# Properties predicted by machine learning for real and hypothetical materials

We ran ML-r2SCAN+rVV10 on ML bismuth selenide/copper (110) and found that its ideal work of separation (unrelaxed) is 1.6 J/m^2.
We ran ML-r2SCAN+rVV10 on ML molybdenum disulfide/iron (110) and found that its ideal work of separation (unrelaxed) is 1.6 J/m^2.